I41md NbP(001) on P63/mmc Sc2O2S(0001), fit 2 by ML-r2SCAN+rVV10 with HSE06 band edges (remark: this method failed a lab check) => φ_Bn 0.86 eV
P6/mmm VB2(10-12) on Fm-3m CeO2(111) by ML-r2SCAN+rVV10 with HSE06 band edges (remark: this method failed a lab check) => φ_Bn 0.76 eV